A fitted model's guesses for materials that may not exist (not simulated directly):

Task: estimate the ML-r²SCAN result for Al11CaPd3Y4 (Pmmm).
Answer: permittivity at 633 nm (ε2) 22.3

Q: What does ML-r²SCAN give for CdRu3Sc2 (C2/c)?
A: The permittivity at 633 nm (ε2) is 29.3.

Q: What does ML-r²SCAN give for Al4InS8 (P6_3/mmc)?
A: The permittivity at 633 nm (ε2) is 0.2.

Task: estimate the ML-r²SCAN result for InNb3Ru4 (R-3m).
Answer: permittivity at 633 nm (ε2) 33.2